Machine-learning estimates (not calculations):

Sn(100) on SnO2(101) (rutile structure) / ML-r2SCAN+rVV10 with HSE06 band edges / Φ_Bn -0.2 eV
La₉Co₃IrN₂ (#12) / ML-DFT-r2SCAN / mean linear CTE at 300 K 9 ×10⁻⁶ K⁻¹